| Formula | Space group | Case | Theory | Remark | Result |
|---|---|---|---|---|---|
| ZrN(100)–monolayer Bi2Se3 interface | - | - | ML-r2SCAN+rVV10 with HSE06 band edges | this method failed a lab check | electron barrier -0.89 eV |
| K2B3N4H(001) | P21/c | - | ML-r²SCAN | - | surface energy 0.28 J/m² |
| β′-TaRu(110)/cubic SrZrO3(100) interface | - | - | ML-r2SCAN+rVV10 with HSE06 band edges | this method failed a lab check | electron barrier 1.09 eV |
| Cs2Lu2Zr2TeS7 | P-3m1 | - | ML-r2SCAN+rVV10 | - | estimated band gap 0.84 eV |
| Co4ZnB4 | Immm | (011) surface | ML-RPBE | - | adsorption energy of H by RPBE -0.29 eV |
| largely disordered MgNb/a-HfO2 gate stack | - | - | ML-r²SCAN | a learned potential made the glass; this method failed a lab check | effective work function 3.44 eV |
| AgHgCdSe3(11-2) | C2/m | - | ML-r²SCAN | - | work function 5.41 eV |
| Pb2SeBr2 | P41212 | - | ML-r2SCAN+rVV10 | - | electron effective mass 0.49 electron masses |
| Cd(0001) on ZnGa2O4(001) (spinel structure) | - | - | ML-r2SCAN+rVV10 | this method failed a lab check | work of separation 0.76 J/m² |
| Ba5Se4S | Immm | Na_{Ba} | ML-r2SCAN+rVV10 with HSE06 band edges | further charges may be stable | transition level above valence band (0/-1) 0.41 eV |
| glassy Si0.08As0.49Te0.21Se0.22 | - | - | ML-HSE | a learned potential made the glass | estimated gap without tail states 1.76 eV |
| tin sesquiselenide (Sn2Se3) | Pnma | (110) face | ML-r²SCAN | - | ionization energy 5.20 eV |
| Ru3NiSb5 | Imm2 | - | ML-r²SCAN | - | bulk modulus 140 GPa |
| Ca5W4Al | P4/mmm | - | ML-r²SCAN | - | formation energy 0.17 eV per atom |
| strontium perrhenate (SrRe2O8) | P-3m1 | - | ML-r2SCAN+rVV10 | - | electron effective mass 2.20 electron masses |
| glassy As0.41Sb0.3Te0.14Se0.15 | - | - | ML-r²SCAN | a learned potential made the glass | static dielectric constant 30.1 |
| BaY2MnS5(101) | I4/mcm | - | ML-r2SCAN+rVV10 | - | ionization energy 4.94 eV |
| Pd2Se | Pnnm | - | ML-r²SCAN | without LO-TO splitting | highest zone-center phonon 221 cm⁻¹ |
| glassy Ta0.76La0.24O2.26 | - | - | ML-r²SCAN | a learned potential made the glass | static dielectric constant 19.7 |
| GaAs0.5625P0.4375/In0.5625Ga0.4375P on GaAs(110) | - | - | ML-HSE06+SOC | this method failed a lab check | electron barrier from the first layer into the second -0.03 eV |
| Rb3BAs2 | C2/c | - | ML-r2SCAN and r2SCAN+rVV10 | - | electronic permittivity 4.35 |
| Ba2TeO3 | P-3 | - | ML-HSE | - | estimated band gap 2.75 eV |
| MnCr2CoO8 | P21/c | - | ML-r2SCAN+U and HSE06 | - | static dielectric constant 12.9 |
| Pt(001) on MoB2(10−14) (rhombohedral MoB2 structure) | - | - | ML-r2SCAN+rVV10 | this method failed a lab check | work of separation 4.45 J/m² |
| Zn3Ga3Cu2Rh4 | P4/mmm | - | ML-r²SCAN | - | bulk modulus 176 GPa |
| NaCd2GaS4 | Pmn21 | Na_{Cd}, in the growth environment that most promotes this defect | ML-r2SCAN with HSE06 band edges | further charges may be stable | formation energy with Fermi level in mid gap 0.48 eV |
| Pr9Sn2As8(0001) | R-3m | - | ML-BEEF-vdW, on RPBE's structures | - | adsorption energy of H by BEEF-vdW -0.12 eV |
| monoclinic Ni3Sn4(20-1) on top of tetragonal BaTiO3(100) | - | - | ML-r2SCAN+rVV10 | this method failed a lab check | work of separation 1.15 J/m² |
| C12H10Cl2N6O8 | P-1 | - | ML-r2SCAN+rVV10 | - | bulk modulus 16.5 GPa |
| Fe2MoGa | Fm-3m | - | ML-r2SCAN, quasi-harmonic to first order | - | mean linear thermal expansion at 300 K by r2SCAN 10.8 10⁻⁶/K |
| strontium pyroborate (Sr2B2O5) | C2/c | - | ML-HSE | - | estimated band gap 6.00 eV |
| PaCo2Al | Fm-3m | - | ML-r²SCAN | - | formation energy -0.24 eV per atom |